Crystal; Symmetry; Theory; 589 nm birefringence
K3MgGa3SnP4O19; C2/c; ML-r2SCAN shifted to the HSE06 gap; 0.0178
MgFe(CO3)2; P-1; ML-r2SCAN+U shifted to the HSE06 gap; 0.197
LiInGeSe4; I-4; ML-r2SCAN+rVV10 shifted to the HSE06 gap; 0.040
Zn2Fe3BiMoO12; P-1; ML-r2SCAN+U shifted to the HSE06 gap; 0.252
lithium beryllium tin sulfide (Li2BeSnS4); I-42m; ML-r2SCAN shifted to the HSE06 gap; 0.070
CaMoF6; R-3; ML-r2SCAN+U shifted to the HSE06 gap; 0.0108
NaAsF6; R-3; ML-r2SCAN shifted to the HSE06 gap; 0.0022
lanthanum copper oxide (La2Cu2O5); Pbam; ML-r2SCAN shifted to the HSE06 gap; 0.44
C15H12Ag2Br4Se6S; P-1; ML-r2SCAN+rVV10 shifted to the HSE06 gap; 0.62
magnesium mercury fluoride (Mg2HgF6); Immm; ML-r2SCAN shifted to the HSE06 gap; 0.0174
Be2Al3BS8; C2; ML-r2SCAN+rVV10 shifted to the HSE06 gap; 0.0225
Li7AgH8S8; I4/m; ML-r2SCAN+rVV10 shifted to the HSE06 gap; 0.086